## a-In2O3-SiO2-Al2O3 (molar ratio 68.1:23:8.8)
ML-r2SCAN+rVV10 results
remark: a learned potential made the glass
formation energy: -2.09 eV/atom

## K6CoSe4 (P6_3mc, hexagonal)
ML-r2SCAN+rVV10 results
remark: without LO-TO splitting
highest zone-center phonon frequency: 201 cm⁻¹

## Mg6MnIn (I4/mmm, tetragonal)
ML-r2SCAN results
plasma frequency: 5.84 eV

## Pr2Pt4Zn3 (P-1, triclinic)
ML-r2SCAN, quasi-harmonic to first order results
mean linear thermal expansion at 300 K by r2SCAN: 12.3 10⁻⁶/K

## BaSr2VF8 (P2/m, monoclinic)
ML-r2SCAN+U results
remark: without LO-TO splitting
highest zone-center phonon frequency: 425 cm⁻¹

## Ag2PdSn3 (Cm, monoclinic)
ML-r2SCAN results
plasma frequency: 5.58 eV

## ZnGaVO4 (Imma, orthorhombic)
ML-r2SCAN+U results
remark: without LO-TO splitting
highest zone-center phonon frequency: 686 cm⁻¹

## Eu3Zr3Ta3Mo3C4 (Fd-3m, cubic)
ML-r2SCAN results
bulk modulus: 140 GPa

## Cmmm Ta5B6(010) on P63mc AlN(0001)B, fit 3
ML-r2SCAN+rVV10 with HSE06 band edges results
remark: this method failed a lab check
electron barrier: 2.07 eV

## Pnnm InS(100) on F-43m ZrCoBi(110)
ML-r2SCAN+rVV10 results
remark: this method failed a lab check
work of separation: 1.43 J/m²

## Cu9Si3GeB3 (P4/mmm, tetragonal)
ML-r2SCAN results
estimated band gap: 0.00 eV

## Zn3SnTe2F6 (P-3m1, trigonal)
ML-r2SCAN results
hole mass: 1.35 m_e

## BaBi2Te4 (Cmcm, orthorhombic)
ML-r2SCAN+rVV10 results
hole mass: 0.65 m_e

## PrZr3AlCr3Rh4 (P-62m, hexagonal)
ML-r2SCAN results
remark: 4f levels left out
estimated band gap: 0.00 eV

## W5Si (Cmmm, orthorhombic), W diffusion via vacancies, path: the easiest
ML-r2SCAN on a learned potential's paths results
migration barrier: 2.18 eV

## Cmce KO(010) on Fd-3m Ge(100)
ML-r2SCAN+rVV10 results
remark: this method failed a lab check
work of separation: 0.65 J/m²